Surrogate-model predictions

NdAlO3(0001) covered by Ti5Se4(100) / surrogate r²SCAN+rVV10 (remark: this method failed a lab check: work of separation) / work of separation: 1.22 J/m²
Ir2P(110) covered by Ni(110) / surrogate r²SCAN+rVV10 / work of separation: 3.77 J/m²
GeS(100) covered by VN(100) / surrogate r²SCAN+rVV10 (remark: this method failed a lab check: work of separation) / work of separation: 0.75 J/m²
GaGeTe(0001) covered by ScNi2(111) / surrogate r²SCAN+rVV10 (remark: this method failed a lab check: work of separation) / work of separation: 1.19 J/m²
SrTl(110) covered by RuAl(111) / surrogate r²SCAN+rVV10 / work of separation: 2.64 J/m²
MnIr(110) covered by Mn5Ge3(10-10) / surrogate r²SCAN+rVV10 / work of separation: 3.59 J/m²
Nb3Sn(110) covered by Cr(110) / surrogate r²SCAN+rVV10 / work of separation: 3.96 J/m²
Im-3m Li(111) on Cmc21 Si2N2O(100) / surrogate r²SCAN+rVV10 (remark: this method failed a lab check: work of separation) / work of separation: 3.43 J/m²
Sr(111) on top of C54-type TiSi2(111) / surrogate r²SCAN+rVV10 (remark: this method has passed no lab check, and failed one on pairs that react) / work of separation: 1.81 J/m²
I-43d Sc4C3(100) on I4/mmm Ba2ZrS4(001) / surrogate r²SCAN+rVV10 / work of separation: 1.4 J/m²
Rh(001) on GeO2(101) (rutile structure) / surrogate r²SCAN+rVV10 (remark: this method failed a lab check: a work of adhesion's change between two substrates) / work of separation: 2.17 J/m²
Ru5Si3(010) covered by Pr(0001) / surrogate r²SCAN+rVV10 / work of separation: 3.73 J/m²
Cu(110) covered by Bi2Ir2O7(111) / surrogate r²SCAN+rVV10 / work of separation: 1.99 J/m²
NbRu(110) covered by LaPd3(100) / surrogate r²SCAN+rVV10 / work of separation: 4.31 J/m²
TbAs(100) covered by PdAs2(100) / surrogate r²SCAN+rVV10 / work of separation: 1.31 J/m²
AlInN2(100) [wurtzite (11-20)] covered by CaZrO3(010) / surrogate r²SCAN+rVV10 / work of separation: 2.87 J/m²
Ni2Si(001) covered by PdGa(100) / surrogate r²SCAN+rVV10 / work of separation: 3.29 J/m²
HfS2(0001) covered by V(111) / surrogate r²SCAN+rVV10 (remark: this method failed a lab check: work of separation) / work of separation: 2.22 J/m²
Mg2GeO4(110) covered by Au(110) / surrogate r²SCAN+rVV10 (remark: this method failed a lab check: work of separation) / work of separation: 1.37 J/m²
MnIr(112) covered by Cu3Au(110) / surrogate r²SCAN+rVV10 / work of separation: 4.12 J/m²
TaN(10-10) (P-6m2) covered by NiB(010) / surrogate r²SCAN+rVV10 / work of separation: 2.42 J/m²
Au(001) on top of GaN(11−20) / surrogate r²SCAN+rVV10 (remark: this method failed its lab check) / work of separation: 1.46 J/m²
Zn2SnO4(001) [spinel (100)] covered by δ-NbN(100) / surrogate r²SCAN+rVV10 (remark: this method failed a lab check: work of separation) / work of separation: 2.47 J/m²
RhTe(10-10) covered by Mo3Ge(110) / surrogate r²SCAN+rVV10 / work of separation: 3.12 J/m²